Estimates from a network trained on simulations for materials that may not exist (not calculations).

* Ni2O4Si (space group Imma), aluminum incorporated on the silicon sublattice (AlSi), growth conditions most conducive to defect formation: ML-r²SCAN with HSE06 band edges (remark: further charges may be stable) formation energy ΔEf with the Fermi level at the center of the bandgap -0.41 eV
* La4O9Sr3 (space group Cc): ML-r²SCAN+rVV10 bulk modulus K 108 GPa
* As3GaO9 (space group F23), oxygen diffusing interstitially, ion charge: 2, path: the easiest: ML-r²SCAN on a learned potential's paths migration energy barrier 0.91 eV
* HoLi2Te4Y (space group P-3m1): ML-HSE (remark: 4f levels left out) estimated bandgap 1.59 eV
* melt-quenched amorphous Se-In-Sb (21 at.% In and 18 at.% Sb, balance Se): ML-r²SCAN with HSE06's shift (remark: a learned potential made the glass; this method failed a lab check) estimated optical band gap (Tauc) 1.44 eV
* amorphous Si45B29Mg26 oxide: ML-r²SCAN+rVV10 (remark: a learned potential made the glass) mass per unit volume 2.38 g cm⁻³
* single-layer MoTe2 contacted by ZrN(100): ML-r²SCAN+rVV10 with HSE06 band edges (remark: this method failed a lab check) n-type Schottky barrier 0.40 eV
* BeC3Si2 (space group P63/mmc): ML-DD-r²SCANH with spin-orbit coupling estimated bandgap 2.03 eV
* amorphous Ta87La13 oxide: ML-r²SCAN (remark: a learned potential made the glass) static dielectric constant 19.4
* InAs/In0.6875Ga0.3125Sb interface, strained to InAs0.8125Sb0.1875 (001): ML-HSE06+SOC (remark: this method failed a lab check) conduction-band offset (In0.6875Ga0.3125Sb minus InAs) 0.70 eV
* Ge2MgO11Ta2U (space group P1): ML-r²SCAN bulk modulus K 79 GPa
* ZnSe/Hg0.1875Zn0.0625Cd0.3125Mg0.4375S0.75Se0.25 interface, strained to ZnTe (001): ML-HSE06+SOC (remark: this method failed a lab check) valence-band offset (ZnSe minus Hg0.1875Zn0.0625Cd0.3125Mg0.4375S0.75Se0.25) 0.63 eV
* CuGa2 contact to AlSb(110): ML-r²SCAN with HSE06 band edges (remark: this method failed a lab check) n-type Schottky barrier 1.03 eV
* GaHfIrMg (space group F-43m), neutral gallium-site vacancy (VGa), Ga-rich: ML-r²SCAN ΔEf 0.66 eV
* AlBa3Co8 (space group P3m1): ML-r²SCAN estimated bandgap 0.00 eV
* amorphous SiO2/HfO2 with an oxide layer of 75% Mo and 25% Zr: ML-r²SCAN (remark: a learned potential made the glass; this method failed a lab check; the HfO2 is largely crystalline) change in threshold voltage -0.212 V